NaCuSbSe4 in Amm2, #38 by ML-r²SCAN+rVV10 -> vibrational free energy at 1000 K -477 meV atom⁻¹
Rb4Ga3Si3O12Br in P-43n, #218 by ML-r²SCAN -> vibrational free energy at 1000 K -254 meV atom⁻¹
ordered TlSe0.5S1.5 in Pnma, #62 by ML-r²SCAN+rVV10 -> vibrational free energy at 1000 K -505 meV atom⁻¹
YF3 in P63/m by ML-r²SCAN+rVV10 -> vibrational free energy at 1000 K -259 meV atom⁻¹
radium bismuth oxide (Ra6Bi2O11) in C2/c, #15 by ML-r²SCAN+U -> vibrational free energy at 1000 K -371 meV atom⁻¹
RaC2O2N2 in R3c by ML-r²SCAN -> vibrational free energy at 1000 K -141 meV atom⁻¹
HfVO4 in P2/c by ML-r²SCAN+U -> vibrational free energy at 1000 K -182 meV atom⁻¹
LaGe in Cmcm by ML-r²SCAN -> vibrational free energy at 1000 K -477 meV atom⁻¹
BiCu2RuO6 in C2/c by ML-r²SCAN -> vibrational free energy at 1000 K -251 meV atom⁻¹
Sb2TeS2 in R3m, #160 by ML-r²SCAN -> vibrational free energy at 1000 K -484 meV atom⁻¹
magnesium gallium tin phosphide (MgGa2SnP4) in I-42m, #121 by ML-r²SCAN -> vibrational free energy at 1000 K -314 meV atom⁻¹
manganese metavanadate in Cm, #8 by ML-r²SCAN+U -> vibrational free energy at 1000 K -203 meV atom⁻¹